Surrogate-model predictions

[estimated r²SCAN+rVV10] film of tetragonal CuAu (101) on δ-NbN (100): ideal work of separation (W_sep) = 1.89 J/m^2
[estimated r²SCAN+rVV10] film of tetragonal TiGa3 (112) on tetragonal Ca2ZnN2 (001) (remark: this method failed a lab check: work of separation): ideal work of separation (W_sep) = 1.68 J/m^2
[estimated r²SCAN+rVV10] film of cubic LuRh2 (100) on D022 NbGa3 (001): ideal work of separation (W_sep) = 3.94 J/m^2
[estimated r²SCAN+rVV10] film of bcc W (100) on cubic YIr2 (111): ideal work of separation (W_sep) = 4.61 J/m^2
[estimated r²SCAN+rVV10] film of hexagonal Mg (0001) on hexagonal AlN (0001)B (remark: this method failed a lab check: work of separation): ideal work of separation (W_sep) = 2.16 J/m^2
[estimated r²SCAN+rVV10] Sc (0001)–Sr-terminated cubic perovskite-type SrVO3 (001) interface (remark: this method has passed no lab check, and failed one on pairs that react): separation work = 1.98 J/m^2
[estimated r²SCAN+rVV10] Fm-3m Pt(111) on F-43m CdSe(110) (remark: this method failed a lab check: work of separation): ideal work of separation (W_sep) = 1.73 J/m^2
[estimated r²SCAN+rVV10] P-6m2 ZrTe(11-20) on I41md TaP(001): ideal work of separation (W_sep) = 2.97 J/m^2
[estimated r²SCAN+rVV10] film of bcc Nb (110) on β′-NbRu (111): ideal work of separation (W_sep) = 4.68 J/m^2
[estimated r²SCAN+rVV10] film of cubic Mg2Sn (111) on orthorhombic BaTiO3 (100): ideal work of separation (W_sep) = 1.4 J/m^2
[estimated r²SCAN+rVV10] film of cubic ZrMo2 (100) on bcc W (110): ideal work of separation (W_sep) = 5.18 J/m^2
[estimated r²SCAN+rVV10] I4/mmm In(110) on I-42d CuPN2(110) (remark: this method failed a lab check: work of separation): ideal work of separation (W_sep) = 1.28 J/m^2
[estimated r²SCAN+rVV10] film of tetragonal YSi2 (101) on anti-ThCr2Si2-type Gd2BiO2 (001): ideal work of separation (W_sep) = 1.95 J/m^2
[estimated r²SCAN+rVV10] film of cubic ScSb (100) on cubic Rb2Te (110) (remark: this method failed a lab check: work of separation): ideal work of separation (W_sep) = 0.4 J/m^2
[estimated r²SCAN+rVV10] film of rhombohedral HgIn (01-12) on chalcopyrite CuInTe2 (103) (remark: this method failed a lab check: work of separation): ideal work of separation (W_sep) = 0.82 J/m^2
[estimated r²SCAN+rVV10] film of tetragonal Ti5Te4 (100) on tetragonal Cu2ZnGeS4 (110) (remark: this method failed a lab check: work of separation): ideal work of separation (W_sep) = 0.59 J/m^2